Machine-learning estimates, not calculations

{"formula": "molybdenite (molybdenum disulfide)", "sg": "#194", "case": "(Fe_Mo–Nb_Mo) defect complex", "xc": "ML-HSE06 hybrid DFT", "binding energy (positive if they attract) (between neutral defects) [eV]": -0.13}
{"formula": "α-quartz silica", "sg": "#154", "case": "(Zr_Si–Be_i) defect complex", "xc": "surrogate HSE06 hybrid DFT", "binding energy (positive if they attract) (Zr_Si(0) + Be_i(+2) → Zr_Si–Be_i(+2)) [eV]": 0.39}